A fitted model's guesses for possibly hypothetical materials (not calculations).

FeCo3Zn2 (space group No. 65) by ML-r2SCAN, quasi-harmonic to first order -> mean linear thermal expansion at 300 K by r2SCAN 12.9 10⁻⁶/K
Sm7Np7Ni6 (space group No. 156) by ML-r2SCAN -> plasma frequency 1.27 eV
MoNCl3 (2L) by ML-r2SCAN+rVV10 (remark: this method failed a lab check) -> work of separation 0.161 J/m²
Cu2V2S7(110) surface (space group No. 43) by ML-r2SCAN -> surface energy 0.18 J/m2
Ho4Pt2AuGa (space group No. 5) by ML-r2SCAN -> shear modulus 30.7 GPa
barium metasilicate(010) surface (space group No. 15), from the bulk band edges by ML-r2SCAN -> ionization energy 5.28 eV
V4Ru9Pt7 (space group No. 6) by ML-r2SCAN -> shear modulus 146 GPa
Mn3CoAs (space group No. 38) by ML-r2SCAN -> bulk modulus 95 GPa
Ca2SiH6 (space group Fm-3m) by ML-r2SCAN -> mean electron mass 0.48 m_e
Si-Se-Ge glass (43 at.% Se and 12 at.% Ge, balance Si) by ML-r2SCAN with HSE06's shift (remark: a learned potential made the glass; this method failed a lab check) -> estimated Tauc gap 1.53 eV
LaAl0.25In0.75O3/Sr0.5Ca0.5Sn0.25Ti0.75O3 on KTa0.5Sb0.5O3(001) by an ML model of a dielectric-dependent hybrid with spin–orbit coupling (remark: this method failed a lab check) -> hole barrier from the first layer into the second 0.33 eV
TaMn2Ag (space group No. 194) by ML-r2SCAN -> plasma frequency 2.65 eV
crystalline NbZrN2 on amorphous HfSiO4 with 7 O/nm² between them by ML-r2SCAN (remark: a learned potential made the glass) -> unrelaxed work of separation 3.06 J/m²
BaNb2O4 (space group Pmmn) by ML-r2SCAN -> bulk modulus 142 GPa
L12 NbIr3 (110)/cubic RbF (100) stack by ML-r2SCAN+rVV10 with HSE06 band edges (remark: this method failed a lab check) -> electron barrier 1.14 eV
La6Y3In2Bi (space group P-42m), (110) surface by ML-r2SCAN -> surface energy 0.87 J/m2
HfSn in contact with Ga2AsP (110) by ML-r2SCAN with HSE06 band edges (remark: this method failed a lab check) -> electron barrier 0.94 eV
C49 ZrSi2 (001)/sillenite Bi12SiO20 (100) stack, lattice match 3 by ML-r2SCAN+rVV10 with HSE06 band edges (remark: this method failed a lab check) -> electron barrier 0.84 eV
Ni(001) on Pd2Si(11−21) (Fe2P structure) by ML-r2SCAN+rVV10 (remark: this method failed a lab check) -> work of separation 3.77 J/m²
silver (space group No. 194), isolated As impurity by ML-r2SCAN -> heat of solution from its element 0.32 eV
FeCoO3 (space group No. 194) by ML-r2SCAN+U -> bulk modulus 220 GPa
silicon germanium boron oxide glass (Si0.88Ge0.09B0.03O1.985) by ML-r2SCAN (remark: a learned potential made the glass) -> static dielectric constant 3.88
Sr4Li9Zn2B3N10 (space group No. 148) by ML-HSE06 -> estimated band gap 3.29 eV
Bi3TaO8 (space group No. 2) by ML-G0W0 with spin-orbit coupling -> estimated band gap 2.57 eV